# Values estimated by a neural network for real and hypothetical materials (not simulated directly)

## Ga2O3 in R-3c, Mg on Ga's site, in the growth that favours it most
ML-r2SCAN with HSE06 band edges results
remark: further charges may be stable
midgap formation energy: 0.9 eV

## ZnSnAsP in I2₁2₁2₁, vanadium substituting for Zn, at the allowed chemical potentials that minimize its formation energy
ML-r2SCAN with HSE06 band edges results
remark: further charges may be stable
midgap formation energy: 1.4 eV

## lanthanum monosilicate (La₂SiO₅) in C2/c, Asᵢ center
an ML model of the study of a defect (r2SCAN, against HSE06's band edges) results
remark: further charges may be stable
defect formation energy E_f (E_F at midgap, most favorable chemical potentials): 3.1 eV

## Sr₃AlP₃ in Cmce, La_Sr center, at the allowed chemical potentials that minimize its formation energy
ML-r2SCAN+rVV10 with HSE06 band edges results
remark: further charges may be stable
midgap formation energy: 0.0 eV

## MgGaON in Pca2₁, Iᵢ center
an ML model of the study of a defect (r2SCAN, against HSE06's band edges) results
remark: further charges may be stable
defect formation energy E_f (E_F at midgap, most favorable chemical potentials): 7.7 eV

## silver indium tungsten oxide (AgInW₂O₈) in P2/c, Pm_Ag center, at the allowed chemical potentials that minimize its formation energy
ML-r2SCAN with HSE06 band edges results
remark: further charges may be stable
midgap formation energy: 0.7 eV

## GaGeO₃ in P3̄1m, Fe_Ge center
an ML model of the study of a defect (r2SCAN, against HSE06's band edges) results
remark: further charges may be stable
defect formation energy E_f (E_F at midgap, most favorable chemical potentials): 2.1 eV

## Dy₂Mo₃O₁₂ in Pmm2, N_O center, at the allowed chemical potentials that minimize its formation energy
ML-r2SCAN with HSE06 band edges results
remark: further charges may be stable
midgap formation energy: 3.5 eV